compound  symmetry  case  theory  remark  result
β-Al0.25In0.25Ga1.5O3/β-Al1.25In0.5Ga0.25O3 heterostructure on a (010) β-Al1.25Ga0.75O3 substrate  -  -  an ML model of a dielectric-dependent hybrid + spin-orbit coupling  this method failed a lab check  Ev(first layer) - Ev(second layer) 0.2 eV
amorphous As54Al34Zn12 oxide  -  -  ML-r2SCAN  a learned potential made the glass  dielectric constant κ (static) 8
GaTh5Se4 (gallium thorium selenide)  I4/m  -  ML-r2SCAN+rVV10  -  predicted band gap 0.0 eV
intermetallic Zr2TcSc  Fm-3m  -  ML-r2SCAN  -  heat of formation -0.1 eV/atom
CdS0.6875Te0.3125/In0.0625Ga0.9375Sb on GaSb(001)  -  -  ML-HSE06 + spin-orbit coupling  this method failed a lab check  Ev(first layer) - Ev(second layer) -1.2 eV
Cs2RbCu3F15 (cesium rubidium copper fluoride)  P1  -  ML-r2SCAN  without LO-TO splitting  ω_max(Γ) 693 cm⁻¹
tetragonal Pb3O4  -  S_i center  an ML model of the study of a defect (r2SCAN, against HSE06's band edges)  further charges may be stable  defect formation energy for a midgap Fermi level, minimized over the allowed atomic chemical potentials 3.5 eV
Pmc21 InGaN2(100) [wurtzite (11-20)] on I41/amd MoB(001)  -  -  ML-r2SCAN+rVV10  this method failed a lab check  ideal work of separation 2.6 J m⁻²
C2/m Ni3Sn4(20-1) on Pnnm RuAs2(001)  -  -  ML-r2SCAN+rVV10 with HSE06 band edges  this method failed a lab check  φBn 0.6 eV
intermetallic Zr3Cu5  P2_1  -  ML-r2SCAN  -  plasma frequency ωp 2.3 eV
amorphous Ga-Ti-O (cation ratio Ga:Ti = 67:33)  -  -  ML-r2SCAN+rVV10  a learned potential made the glass  density (d) 4.7 g/cc
intermetallic VZn2(100) slab  Cmmm  -  ML-r2SCAN  -  electron work function 4.2 eV
P63/mmc Cr2AlC(0001) on R-3m Sr3P2O8(0001)  -  -  ML-r2SCAN+rVV10 with HSE06 band edges  this method failed a lab check  φBn 3.2 eV
TaC on an α-Ga2O3(0001) substrate  -  -  ML-r2SCAN  -  γ_int -0.5 J m⁻²
Ca2Mg6ZnN6 (calcium magnesium zinc nitride)  P6_3/mmc  (10-10)-oriented surface, from the bulk band edges  ML-r2SCAN  -  ionization potential (IP) 3.4 eV
NH4CaCl3(110) slab  Pmc2_1  -  ML-r2SCAN  -  ionization potential (IP) 7.3 eV
amorphous In39Sn29Al18Ga14 oxide  -  -  ML-r2SCAN+rVV10  a learned potential made the glass  density (d) 6.1 g/cc
Sb  I4_1/amd  single yttrium impurity atom  ML-r2SCAN  -  solution energy relative to the elemental solute -1.8 eV
amorphous germanium-silicon-arsenic-tellurium (12 at.% Ge, 5 at.% Si, 28 at.% As and 55 at.% Te)  -  -  ML-r2SCAN+D3  a learned potential made the glass  formation energy per atom 0.1 eV/atom
LaMg3Al10Si2Pt8  P6_3mc  -  ML-r2SCAN  -  predicted band gap 0.0 eV
amorphous Al-B-Hf-O (cation ratio Al:B:Hf = 58:35:7)  -  -  ML-r2SCAN+rVV10  a learned potential made the glass  Young's modulus 117 GPa
hexagonal Zn(0001) deposited on tetragonal Ba2SnO4(001)  -  -  ML-r2SCAN+rVV10 with HSE06 band edges  this method failed a lab check  φBn 1.2 eV
K3IBr2  P-3m1  K–I exchange defect, charge: 0  ML-r2SCAN+rVV10  -  antisite pair formation energy (nearby sites) 4.1 eV
CsLu4CuO8  Cmmm  -  ML-r2SCAN  -  predicted band gap 0.8 eV
RbSi3Pt2  P6/mmm  -  ML-PBEsol  -  intrinsic resistivity at 300 K 28 micro-ohm cm
Nb4C3S2  P-3m1  -  ML-HSE06  -  predicted band gap 0.0 eV
Zn3Te2S(010) slab  Cmc2_1  -  ML-r2SCAN+rVV10  -  ionization potential (IP) 5.7 eV
Nb3S4  C2/m  -  ML-r2SCAN+rVV10  -  shear modulus G 68 GPa
AcInO3 (actinium indium oxide)  Pnma  (121)-oriented surface  ML-r2SCAN+rVV10  -  ionization potential (IP) 5.9 eV
Ge8Se7Te(1-20) slab  P1  from the bulk band edges  ML-HSE06  -  ionization potential (IP) 5.2 eV
amorphous In49C23Al15Ga13 oxide  -  -  ML-r2SCAN+rVV10  a learned potential made the glass  Young's modulus 99 GPa
PtTe/monolayer ZrSe2  -  -  ML-r2SCAN+rVV10 with HSE06 band edges  this method failed a lab check  φBn 0.2 eV